Properties predicted by machine learning (not first-principles results).

[ML-DFT (r2SCAN)] amorphous SiO2/HfO2 stack with an oxide layer whose cations are 75% zirconium and 25% technetium (remark: a learned potential made the glass; this method failed a lab check; the HfO2 is largely crystalline): threshold shift = -0.213 V
[ML-DFT (r2SCAN)] amorphous SiO2/HfO2 stack with an oxide layer whose cations are 75% lanthanum and 25% cerium (remark: a learned potential made the glass; this method failed a lab check; the HfO2 is largely crystalline): threshold shift = -0.578 V
[ML-DFT (r2SCAN)] amorphous SiO2/HfO2 with an oxide layer of 75% Ta and 25% Tl (remark: a learned potential made the glass; this method failed a lab check; the HfO2 is largely crystalline): threshold shift = -0.452 V
[ML-DFT (r2SCAN)] amorphous SiO2/HfO2 stack with an oxide layer whose cations are 75% tellurium and 25% boron (remark: a learned potential made the glass; this method failed a lab check; the HfO2 is largely crystalline): threshold shift = -0.861 V
[ML-DFT (r2SCAN)] amorphous SiO2/HfO2 stack with an oxide layer whose cations are 75% holmium and 25% thallium (remark: a learned potential made the glass; this method failed a lab check; the HfO2 is largely crystalline): threshold shift = -0.557 V
[ML-DFT (r2SCAN)] amorphous SiO2/HfO2 stack with an oxide layer whose cations are 50% calcium and 50% ytterbium (remark: a learned potential made the glass; this method failed a lab check; the HfO2 is largely crystalline): threshold shift = -0.602 V
[ML-DFT (r2SCAN)] amorphous SiO2/HfO2 stack with an oxide layer whose cations are 50% thulium and 50% tungsten (remark: a learned potential made the glass; this method failed a lab check; the HfO2 is largely crystalline): threshold shift = -0.120 V
[ML-DFT (r2SCAN)] amorphous SiO2/HfO2 stack with an oxide layer whose cations are 50% tungsten and 50% scandium (remark: a learned potential made the glass; this method failed a lab check; the HfO2 is largely crystalline): threshold shift = -0.132 V
[ML-DFT (r2SCAN)] stack with Sn oxide between amorphous SiO2 and amorphous HfO2 (remark: a learned potential made the glass; this method failed a lab check; the HfO2 is largely crystalline): threshold shift = -0.016 V
[ML-DFT (r2SCAN)] amorphous SiO2/HfO2 with an oxide layer of 75% Po and 25% Ti (remark: a learned potential made the glass; this method failed a lab check; the HfO2 is largely crystalline): threshold shift = -0.826 V
[ML-DFT (r2SCAN)] amorphous SiO2/HfO2 stack with an oxide layer whose cations are 75% titanium and 25% yttrium (remark: a learned potential made the glass; this method failed a lab check; the HfO2 is largely crystalline): threshold shift = -0.119 V
[ML-DFT (r2SCAN)] amorphous SiO2/HfO2 stack with an oxide layer whose cations are 50% actinium and 50% germanium (remark: a learned potential made the glass; this method failed a lab check; the HfO2 is largely crystalline): threshold shift = -0.412 V
[ML-DFT (r2SCAN)] amorphous SiO2/HfO2 interface with 10.9×10¹⁴ cesium atoms per cm² added as an oxide layer (remark: a learned potential made the glass; this method failed a lab check; the HfO2 is largely crystalline): threshold shift = -2.185 V
[ML-DFT (r2SCAN)] amorphous SiO2/HfO2 stack with an oxide layer whose cations are 75% lithium and 25% yttrium (remark: a learned potential made the glass; this method failed a lab check; the HfO2 is largely crystalline): threshold shift = -0.757 V
[ML-DFT (r2SCAN)] amorphous SiO2/HfO2 stack with an oxide layer whose cations are 50% strontium and 50% lutetium (remark: a learned potential made the glass; this method failed a lab check; the HfO2 is largely crystalline): threshold shift = -0.745 V
[ML-DFT (r2SCAN)] amorphous SiO2/HfO2 with an oxide layer of 50% Ga and 50% La (remark: a learned potential made the glass; this method failed a lab check; the HfO2 is largely crystalline): threshold shift = -0.357 V
[ML-DFT (r2SCAN)] amorphous SiO2/HfO2 stack with an oxide layer whose cations are 50% radium and 50% dysprosium (remark: a learned potential made the glass; this method failed a lab check; the HfO2 is largely crystalline): threshold shift = -0.761 V
[ML-DFT (r2SCAN)] amorphous SiO2/HfO2 stack with an oxide layer whose cations are 75% molybdenum and 25% polonium (remark: a learned potential made the glass; this method failed a lab check; the HfO2 is largely crystalline): threshold shift = -0.629 V
[ML-DFT (r2SCAN)] amorphous SiO2/HfO2 stack with an oxide layer whose cations are 75% indium and 25% strontium (remark: a learned potential made the glass; this method failed a lab check; the HfO2 is largely crystalline): threshold shift = -0.513 V
[ML-DFT (r2SCAN)] amorphous SiO2/HfO2 with an oxide layer of 50% In and 50% Mo (remark: a learned potential made the glass; this method failed a lab check; the HfO2 is largely crystalline): threshold shift = -0.205 V
[ML-DFT (r2SCAN)] amorphous SiO2/HfO2 stack with an oxide layer whose cations are 75% niobium and 25% protactinium (remark: a learned potential made the glass; this method failed a lab check; the HfO2 is largely crystalline): threshold shift = -0.216 V
[ML-DFT (r2SCAN)] amorphous SiO2/HfO2 stack with an oxide layer whose cations are 50% dysprosium and 50% titanium (remark: a learned potential made the glass; this method failed a lab check; the HfO2 is largely crystalline): threshold shift = -0.193 V
[ML-DFT (r2SCAN)] amorphous SiO2/HfO2 stack with an oxide layer whose cations are 75% scandium and 25% gallium (remark: a learned potential made the glass; this method failed a lab check; the HfO2 is largely crystalline): threshold shift = -0.092 V
[ML-DFT (r2SCAN)] amorphous SiO2/HfO2 stack with an oxide layer whose cations are 50% beryllium and 50% tungsten (remark: a learned potential made the glass; this method failed a lab check; the HfO2 is largely crystalline): threshold shift = 0.010 V
[ML-DFT (r2SCAN)] amorphous SiO2/HfO2 stack with an oxide layer whose cations are 75% yttrium and 25% beryllium (remark: a learned potential made the glass; this method failed a lab check; the HfO2 is largely crystalline): threshold shift = -0.304 V
[ML-DFT (r2SCAN)] amorphous SiO2/HfO2 stack with an oxide layer whose cations are 75% europium and 25% carbon (remark: a learned potential made the glass; this method failed a lab check; the HfO2 is largely crystalline): threshold shift = -0.430 V
[ML-DFT (r2SCAN)] amorphous SiO2/HfO2 stack with an oxide layer whose cations are 75% tin and 25% zirconium (remark: a learned potential made the glass; this method failed a lab check; the HfO2 is largely crystalline): threshold shift = -0.057 V
[ML-DFT (r2SCAN)] amorphous SiO2/HfO2 stack with an oxide layer whose cations are 75% cesium and 25% silver (remark: a learned potential made the glass; this method failed a lab check; the HfO2 is largely crystalline): threshold shift = -2.022 V
[ML-DFT (r2SCAN)] amorphous SiO2/HfO2 stack with an oxide layer whose cations are 75% molybdenum and 25% technetium (remark: a learned potential made the glass; this method failed a lab check; the HfO2 is largely crystalline): threshold shift = -0.226 V
[ML-DFT (r2SCAN)] amorphous SiO2/HfO2 stack with an oxide layer whose cations are 75% samarium and 25% zirconium (remark: a learned potential made the glass; this method failed a lab check; the HfO2 is largely crystalline): threshold shift = -0.396 V
[ML-DFT (r2SCAN)] amorphous SiO2/HfO2 gate stack with 3.6×10¹⁴ cations/cm² in its 50% Ba–50% Sn oxide dipole layer (remark: a learned potential made the glass; this method failed a lab check; the HfO2 is largely crystalline): threshold shift = -0.796 V
[ML-DFT (r2SCAN)] amorphous SiO2/HfO2 with an oxide layer of 50% Al and 50% Sn (remark: a learned potential made the glass; this method failed a lab check; the HfO2 is largely crystalline): threshold shift = 0.047 V